Estimates for ideal, clean interfaces

estimated r2SCAN+rVV10 predicts that the rhombohedral CuAlO2(01-12)/orthorhombic SrHfO3(101) interface has an interfacial work of separation of 1.83 J/m^2.

estimated r2SCAN+rVV10 gives Cmc21 Ca3Ti2O7(110) on P63/mmc K3P(10-10) an interfacial work of separation of 0.89 J/m^2.

estimated r2SCAN+rVV10 gives the cubic VRh3(110)/cubic TbAs(100) interface an interfacial work of separation of 2.93 J/m^2.

estimated r2SCAN+rVV10 gives the tetragonal Mo3B2(100)/cubic CdSe(100) interface (remark: this method failed a lab check: work of separation) an interfacial work of separation of 2.47 J/m^2.

estimated r2SCAN+rVV10 gives the cubic BaO(100)/monoclinic As2Te3(001) interface an interfacial work of separation of 0.56 J/m^2.

estimated r2SCAN+rVV10 predicts that Pnma NdRhO3(100) on I4/mcm AgAuF4(110) has an interfacial work of separation of 1.35 J/m^2.

estimated r2SCAN+rVV10 predicts that the cubic ZrN(100)/TaN(10-10) [P-6m2] interface has an interfacial work of separation of 2.2 J/m^2.

estimated r2SCAN+rVV10 predicts that the monoclinic XeF3(11-1)/tetragonal PbBrF(001) interface has an interfacial work of separation of 0.29 J/m^2.

estimated r2SCAN+rVV10 predicts that the tetragonal Co2B(211)/cubic AuZn(100) interface has an interfacial work of separation of 3.27 J/m^2.

estimated r2SCAN+rVV10 gives the rhombohedral MoB2(10-14)/hexagonal Co(10-11) interface an interfacial work of separation of 4.45 J/m^2.

estimated r2SCAN+rVV10 gives the monoclinic TaS3(10-1)/hexagonal MnAs(10-11) interface an interfacial work of separation of 0.71 J/m^2.

estimated r2SCAN+rVV10 gives F-43m AlP(111)A on P-3m1 BaMg2P2(0001) an interfacial work of separation of 1.27 J/m^2.

estimated r2SCAN+rVV10 predicts that the cubic SrO(100)/monoclinic InNbO4(110) interface has an interfacial work of separation of 1.03 J/m^2.

estimated r2SCAN+rVV10 predicts that R-3m Ti8C5(0001) on Fd-3m LaPt2(111) has an interfacial work of separation of 3.35 J/m^2.

estimated r2SCAN+rVV10 predicts that the trigonal HfTe2(0001)/cubic Li(100) interface has an interfacial work of separation of 1.28 J/m^2.

estimated r2SCAN+rVV10 predicts that the cubic TiC(100)/rhombohedral RbTmO2(0001) interface (remark: this method failed a lab check: work of separation) has an interfacial work of separation of 0.29 J/m^2.

estimated r2SCAN+rVV10 gives the cubic V3Sb(110)/cubic Fe3Al(100) interface an interfacial work of separation of 5.35 J/m^2.

estimated r2SCAN+rVV10 predicts that the TaN(10-10) [P-6m2]/orthorhombic BaMgF4(010) interface (remark: this method failed a lab check: work of separation) has an interfacial work of separation of 0.48 J/m^2.

estimated r2SCAN+rVV10 gives the trigonal TiTe2(0001)/cubic PbSe(111) interface (remark: this method failed a lab check: work of separation) an interfacial work of separation of 0.3 J/m^2.

estimated r2SCAN+rVV10 predicts that the monoclinic TaSb2(20-1)/tetragonal BaMoO4(101) interface (remark: this method failed a lab check: work of separation) has an interfacial work of separation of 0.34 J/m^2.

estimated r2SCAN+rVV10 predicts that P-4m2 AlInAs2(112) [zincblende (110)] on I-42d CuInSe2(110) has an interfacial work of separation of 1.34 J/m^2.

estimated r2SCAN+rVV10 gives the orthorhombic BiF3(010)/hexagonal BeO(10-10) interface an interfacial work of separation of 0.77 J/m^2.

estimated r2SCAN+rVV10 predicts that the orthorhombic W2C(111)/TiO2(100) [P42/mnm] interface (remark: this method failed a lab check: work of separation) has an interfacial work of separation of 1.94 J/m^2.

estimated r2SCAN+rVV10 predicts that the cubic NdZn(100)/tetragonal Ag4SiO4(101) interface (remark: this method failed a lab check: work of separation) has an interfacial work of separation of 3.4 J/m^2.

estimated r2SCAN+rVV10 predicts that the cubic TbMg(100)/orthorhombic Ta3S2(010) interface has an interfacial work of separation of 2.15 J/m^2.

estimated r2SCAN+rVV10 predicts that I4/mmm TiH2(101) on Fm-3m ZrB12(100) has an interfacial work of separation of 2.71 J/m^2.

estimated r2SCAN+rVV10 gives the hexagonal TiB2(10-12)/monoclinic NbAs2(20-1) interface an interfacial work of separation of 3.07 J/m^2.

estimated r2SCAN+rVV10 gives the cubic LaNi2(110)/cubic KF(100) interface (remark: this method failed a lab check: work of separation) an interfacial work of separation of 0.52 J/m^2.

estimated r2SCAN+rVV10 gives the cubic HfW2(110)/TaN(10-11) [P-62m] interface an interfacial work of separation of 4.13 J/m^2.

estimated r2SCAN+rVV10 gives the monoclinic Sr2Ru3O10(100)/hexagonal BaTiSi3O9(0001) interface (remark: this method failed a lab check: work of separation) an interfacial work of separation of 0.93 J/m^2.

estimated r2SCAN+rVV10 gives the cubic MgAu(111)/cubic Nb(110) interface an interfacial work of separation of 2.93 J/m^2.

estimated r2SCAN+rVV10 gives Pm-3m NdZn(110) on P-31m SrSb2O6(10-11) (remark: this method failed a lab check: work of separation) an interfacial work of separation of 2.83 J/m^2.